Surrogate-model predictions for known or invented materials (not first-principles results).

compound; symmetry; case; theory; remark; result
In0.3125Ga0.6875P/In0.3125Al0.3125Ga0.375P on ZnSe(001); -; -; ML-HSE06+SOC; this method failed a lab check; CBO (In0.3125Al0.3125Ga0.375P − In0.3125Ga0.6875P) -0.07 eV
BaMgSbF; P4/nmm; C replacing Sb (C_Sb); ML-r²SCAN with HSE06 band edges; further charges may be stable; E(+/0) - E_VBM 0.12 eV
W26S53; Cm; -; ML-r²SCAN+rVV10; without LO-TO splitting; highest optical phonon frequency at Γ 466 cm-1
orthorhombic RbCaF3; -; S replacing F (S_F), in the growth that favours it most; ML-r²SCAN with HSE06 band edges; further charges may be stable; defect formation energy at mid-gap 2.53 eV
LuPd2Ge2; I4/mmm; -; ML-r²SCAN; -; electrical resistivity at 300 K 22.2 uOhm cm
MnRh5; Cmmm; -; ML-PBEsol; -; electrical resistivity at 300 K 21.0 uOhm cm
KCaTaS4; P2_1/m; (20-1) facet, from the bulk band edges; ML-r²SCAN+rVV10; -; ionization potential 5.13 eV
P42/mnm CrO2(100) on F-43m BAs(110); -; -; ML-r²SCAN+rVV10; this method failed a lab check; interface separation energy 2.22 J/m²
GdY3S4I4; Cmm2; -; ML-r²SCAN; -; E_form -2.06 eV atom⁻¹
CuSbS2(001) (Pnma)/WSe2(0001) (P6_3/mmc) heterojunction; -; -; ML-r²SCAN+rVV10 with HSE06 band edges; -; VBO (CuSbS2 − WSe2) -0.49 eV
Be2SnSiAs4; I-4; Zr replacing Be (Zr_Be); ML-r²SCAN with HSE06 band edges; further charges may be stable; E(0/-) - E_VBM 1.42 eV
In0.25Ga0.75As0.6875Sb0.3125/Al0.0625Ga0.9375As0.125Sb0.875 on InP(001); -; -; ML-HSE06+SOC; this method failed a lab check; CBO (Al0.0625Ga0.9375As0.125Sb0.875 − In0.25Ga0.75As0.6875Sb0.3125) 0.59 eV
CdS0.4375Se0.5625/InP heterojunction, (110) orientation, at the in-plane lattice constant of GaSb; -; -; ML-HSE06+SOC; this method failed a lab check; CBO (InP − CdS0.4375Se0.5625) -0.03 eV
Cu2InSbTe4; P2_1/c; Cu vacancy (V_Cu) diffusion, ion charge: 1, path: the easiest; ML-HSE06 on a learned potential's paths; -; diffusion energy barrier 0.91 eV
Sc3Ni12S; P4/mmm; neutral Sc-site vacancy (V_Sc), Sc-rich; ML-r²SCAN; -; E_form 3.51 eV
AlAs0.625Sb0.375/Hg0.5Zn0.5S0.6875Se0.3125 on ZnSe(110); -; -; ML-HSE06+SOC; this method failed a lab check; VBO (AlAs0.625Sb0.375 − Hg0.5Zn0.5S0.6875Se0.3125) 1.01 eV
Ba0.5Pb0.5HfO3/LaScO3 heterojunction, (001) orientation, at the in-plane lattice constant of BaGe0.25Ti0.75O3; -; -; an ML model of a dielectric-dependent hybrid+SOC; this method failed a lab check; VBO (Ba0.5Pb0.5HfO3 − LaScO3) 0.45 eV
Y3GaN4; Pm-3m; -; ML-r²SCAN+rVV10; -; modulus of rigidity 114 GPa
NaW3S7; P1; -; ML-HSE06; -; estimated electronic band gap 1.84 eV
KP4O6F; P6/mmm; -; ML-HSE06; -; ε∞ 2.57
Fd-3m LaMg2(111) on I4/mmm In(101), fit 3; -; -; ML-r²SCAN+rVV10; this method failed a lab check; interface separation energy 1.81 J/m²
BaMg9Rh2; I4_1/amd; neutral Mg-site vacancy (V_Mg), Mg-rich; ML-r²SCAN; -; E_form 1.11 eV
MgSnAs2; P-4m2; -; ML-r²SCAN+rVV10; -; electron band mass 0.080 m0
amorphous Ta50Bi32Nb18 oxide; -; -; ML-r²SCAN with HSE06's shift; "a learned potential made the glass; this method failed a lab check"; estimated optical band gap (Tauc) 4.10 eV
ZnF2(110)/Pd(111) interface; -; -; ML-r²SCAN+rVV10; this method failed a lab check; work of interfacial separation per unit area 0.71 J/m²
Nd3ScZn9Cr2Ge6; P-3m1; -; ML-r²SCAN; 4f levels left out; estimated electronic band gap 0.00 eV
TiNiTeAs2; P2/m; -; ML-r²SCAN; -; E_form -0.50 eV atom⁻¹
Lu2Ti2O7; C2/m; -; ML-PBE0; -; ε∞ 3.63
Ca15Sn17O48; P-43n; -; ML-r²SCAN; without LO-TO splitting; highest optical phonon frequency at Γ 716 cm-1
Zn2Ag3Pd8Au3; I4/mmm; -; ML-r²SCAN; -; modulus of rigidity 42.5 GPa
TlCeW2O8; C2/m; -; ML-HSE06; -; estimated electronic band gap 2.89 eV
Hf4InC2; P-4m2; -; ML-r²SCAN; -; estimated electronic band gap 0.00 eV